Estimates, from a fitted model

ML-estimated volume per atom [Å³]:
CuYP₂S₆ = 21.4
Al3FeGeBO9 (Pnma) = 11.06
Eu₅Ca₂Sb₅O = 30.4
YbIn₂Cu₇ = 14.99
BaSm₂In₂O₇ = 14.60
Sm0.75Nd0.25PO4 = 12.31
Ga2SiO4Br2 = 18.86
CaGePt₄ = 17.43